| compound | space group | functional | remark | result |
|---|---|---|---|---|
| rhombohedral LiAl2V3O8 | #166 | ML-r²SCAN | - | predicted band gap 0.52 eV |
| hexagonal TaNbV6 | #187 | ML-r²SCAN, quasi-harmonic to first order | - | mean linear thermal expansion at 300 K by r2SCAN 7.0 10⁻⁶/K |
| monoclinic Mg2ZnTe3 | #9 | ML-r²SCAN | - | electronic permittivity by r2SCAN 5.77 |
| InGaAs2 covered by a-Hf0.8Ge0.2O1.2 | - | ML-r²SCAN with hybrid band edges | a learned potential made the glass; this method failed a lab check | electron barrier 2.49 eV |